Calculated results with some random noise added

According to approximate HSE06, the sulfur-lithium pair (S<sub>O</sub>–Li<sub>i</sub>) in monoclinic hafnium(IV) oxide (remark: S_O–Li_i(+5) may not be converged; a level of S_O–Li_i may be missing) has a binding energy (positive if they attract) (S_O(+4) + Li_i(+1) → S_O–Li_i(+5)) of -0.55 eV.
According to approximate HSE06, the carbon-magnesium pair (C<sub>O</sub>–Mg<sub>Si</sub>) in α-quartz silicon(IV) oxide (remark: C_O–Mg_Si(-3) may not be converged) has a binding energy (positive if they attract) (C_O(-1) + Mg_Si(-2) → C_O–Mg_Si(-3)) of -1.78 eV.